{"formula": "amorphous Si0.46La0.45Ti0.09O1.775", "xc": "ML-r2SCAN", "remark": "a learned potential made the glass", "formation energy [eV/atom]": -3.4}